Within ML-r2SCAN+rVV10, TeMnMgP2 (Cmc21) (remark: without LO-TO splitting) is found to have a top zone-centre optical mode of 396 cm-1.
Within ML-HSE06+D3, a neutral Te vacancy in Ca2SnTe3 (P-3m1) (Te-rich) is found to have an E_form of 3.35 eV.
Within ML-r2SCAN, As₂Pt₄Sb₂Zr₃ (No. 141) is found to have a bulk modulus K of 133 GPa.
Within ML-r2SCAN with HSE06 band edges, Li substituting for Zn (LiZn) in Mg₃O₄Zn (No. 8) (Δμ at the growth limit of lowest defect ΔH_f) (remark: further charges may be stable) is found to have a formation energy (E_F = E_g/2) of 0.81 eV.
Within ML-r2SCAN with HSE06 band edges, Fe substituting for Zn (FeZn) in OSZn₂ (No. 122) (Δμ at the growth limit of lowest defect ΔH_f) (remark: further charges may be stable) is found to have a formation energy (E_F = E_g/2) of 0.22 eV.
antimony telluride (0001) (R3̄m) on silica (101̄0) (P3₂21), fit 2 was studied in ML-r2SCAN+rVV10 with HSE06 band edges, where its valence band step from the substrate to the film equals 4.12 eV.
a-(HfO₂)₀.₉₅(PbO)₀.₀₅ was studied in ML-r2SCAN with HSE06's shift (remark: a learned potential made the glass; this method failed a lab check), where its predicted optical band gap E_g from the Tauc plot equals 4.95 eV.
Within ML-HSE06, CaO₆Ta₂ (No. 60) is found to have a clamped-ion dielectric permittivity ε(∞) of 3.85.